Estimates for ideal, clean interfaces

Formula	Theory	Remark	Result
orthorhombic IrSi(010) on top of hcp Er(101̄1)	surrogate r2SCAN+rVV10	-	work of separation per unit area 4 J m-2
marcasite-type NiSb₂(101) on top of hexagonal LaZn₅(0001)	surrogate r2SCAN+rVV10	-	work of separation per unit area 1.8 J m-2
hexagonal LaZn₅(0001) on top of rhombohedral La₄Ti₃O₁₂(011̄2)	surrogate r2SCAN+rVV10	this method failed a lab check: work of separation	work of separation per unit area 1.5 J m-2
FeB-type TiB(101) on top of tetragonal PbTiO₃(100)	surrogate r2SCAN+rVV10	this method failed a lab check: work of separation	work of separation per unit area 3.3 J m-2
tetragonal Pt₂Si(100) on top of trigonal BaMg₂As₂(0001)	surrogate r2SCAN+rVV10	this method failed a lab check: work of separation	work of separation per unit area 1.7 J m-2
cubic Mo₃Si(110) on top of cubic ZrRh₃(110)	surrogate r2SCAN+rVV10	-	work of separation per unit area 5.7 J m-2
P-6m2 WN(0001) on Pm-3m SmRh(100)	surrogate r2SCAN+rVV10	-	work of separation per unit area 5.3 J m-2
cubic TiRu(110) on top of hexagonal Cr₂AlC(0001)	surrogate r2SCAN+rVV10	-	work of separation per unit area 5.5 J m-2
cubic HoTl(110) on top of orthorhombic CaAg(001)	surrogate r2SCAN+rVV10	-	work of separation per unit area 1.6 J m-2
R-3m Ba2NF(10-14) on P63/mmc MoSe2(0001)	surrogate r2SCAN+rVV10	-	work of separation per unit area 0.5 J m-2
cubic Mo₃Ge(110) on top of face-centered cubic Pd(100)	surrogate r2SCAN+rVV10	-	work of separation per unit area 4.8 J m-2
Fm-3m Au(110) on I-42d CuAlTe2(110)	surrogate r2SCAN+rVV10	this method failed a lab check: work of separation	work of separation per unit area 1.2 J m-2
tetragonal PbTiO₃(100) on top of tetragonal LaCuOS(102)	surrogate r2SCAN+rVV10	-	work of separation per unit area 1.5 J m-2
Al(001) on InTaO4(−111) (wolframite structure)	surrogate r2SCAN+rVV10	this method failed a lab check: a work of adhesion's change between two substrates	interface separation energy 1.5 J m-2
cubic Mo₃Si(111) on top of cubic BAs(111)A	surrogate r2SCAN+rVV10	this method failed a lab check: work of separation	work of separation per unit area 3.6 J m-2
fcc Cu(100) on top of orthorhombic HfSi(210)	surrogate r2SCAN+rVV10	-	work of separation per unit area 3.1 J m-2